Estimates from a network trained on simulations for real and hypothetical materials.

We ran ML-DFT (r2SCAN) on CrO$_6$Zr$_3$ (space group R3, No. 146) and found that its compression modulus is 189 GPa. When AuCd$_2$NbTe$_4$ (space group P-42m, No. 111) is calculated with ML-DFT (r2SCAN), the compression modulus is 28.6 GPa. When BaCuZnGe2 (space group I-4m2) is calculated with ML-DFT (r2SCAN), the compression modulus is 66 GPa. We ran ML-r2SCAN+U on CrF$_2$O$_8$SnTc$_2$ (space group P-1, No. 2) and found that its compression modulus is 136 GPa. We ran ML-r2SCAN+rVV10 on RbSbSn (space group P6$_3$mc, No. 186) and found that its compression modulus is 25.1 GPa. We ran ML-DFT (r2SCAN) on LaInOSe2 (space group Aem2) and found that its compression modulus is 63 GPa. We ran ML-DFT (r2SCAN) on As$_2$Ca$_6$CsNaSn$_2$ (space group P2/m, No. 10) and found that its compression modulus is 22.3 GPa. We ran ML-r2SCAN+rVV10 on B$_2$GeO$_6$Sr (space group R-3, No. 148) and found that its compression modulus is 136 GPa. When Zr4InC2 (space group Cmcm) is calculated with ML-DFT (r2SCAN), the compression modulus is 149 GPa. We ran ML-r2SCAN+rVV10 on AgAu$_{14}$Mg (space group P4/mmm, No. 123) and found that its compression modulus is 156 GPa. We ran ML-DFT (r2SCAN) on Ga$_2$Nd (space group Fd-3m, No. 227) and found that its compression modulus is 76 GPa. We ran ML-DFT (r2SCAN) on Ba6Ge6PtRh (space group C2/m) and found that its compression modulus is 39.7 GPa. When BiNb$_5$TaW (space group Pmm2, No. 25) is calculated with ML-DFT (r2SCAN), the compression modulus is 190 GPa. We ran ML-r2SCAN+rVV10 on F$_2$Ge$_4$S$_7$ (space group Pm-3m, No. 221) and found that its compression modulus is 29.2 GPa. When Hg$_3$Pt$_9$Rh$_3$Tl (space group P4mm, No. 99) is calculated with ML-DFT (PBEsol), the compression modulus is 201 GPa. When Pu$_2$Te (space group P-3m1, No. 164) is calculated with ML-DFT (PBEsol), the compression modulus is 67 GPa.